Rough figures, taken from calculations and perturbed at random.

Method: approximate HSE06 + SOC; property: VBO (GaSb − In0.625Al0.375As0.5625Sb0.4375); structure: the GaSb/In0.625Al0.375As0.5625Sb0.4375 heterojunction, (001) orientation, at the in-plane lattice constant of GaSb; value: 0.47 eV.
With approximate HSE06 + SOC, the VBO (Al0.3125Ga0.6875Sb − Al0.0625Ga0.9375Sb) for the AlGaSb (Al fraction 0.3125)/AlGaSb (Al fraction 0.0625) heterojunction, (001) orientation, at the in-plane lattice constant of GaSb is about -0.15 eV.
For the VBO (GaSb − In0.3125Al0.6875As0.3125Sb0.6875) of the GaSb/In0.3125Al0.6875As0.3125Sb0.6875 heterojunction, (001) orientation, at the in-plane lattice constant of GaSb, approximate HSE06 + SOC yields about 0.44 eV.
Turning to MgSe0.0625Te0.9375/Hg0.3125Cd0.6875Te on CdTe(110), the approximate HSE06 + SOC VBO (MgSe0.0625Te0.9375 − Hg0.3125Cd0.6875Te) amounts to -0.8 eV.
The VBO (ZnSe0.9375Te0.0625 − ZnS0.1875Se0.8125) obtained with approximate HSE06 + SOC for the ZnSeTe (Te fraction 0.0625)/ZnSSe (Se fraction 0.8125) heterojunction, (110) orientation, at the in-plane lattice constant of ZnSe0.9375Te0.0625 is 0.16 eV.
This section concerns In0.3125Al0.6875As/In0.875Ga0.125P on InP(001), whose VBO (In0.3125Al0.6875As − In0.875Ga0.125P) in approximate HSE06 + SOC is -0.03 eV.
Method: approximate HSE06 + SOC; property: VBO (ZnSe0.0625Te0.9375 − Zn0.625Mg0.375Se0.25Te0.75); structure: the ZnSeTe (Te fraction 0.9375)/Zn0.625Mg0.375Se0.25Te0.75 heterojunction, (110) orientation, at the in-plane lattice constant of ZnSe0.0625Te0.9375; value: 0.22 eV.
Result for the Zn0.5625Cd0.4375Se0.375Te0.625/CdSe heterojunction, (001) orientation, at the in-plane lattice constant of GaSb, approximate HSE06 + SOC level, VBO (Zn0.5625Cd0.4375Se0.375Te0.625 − CdSe): about 0.36 eV.
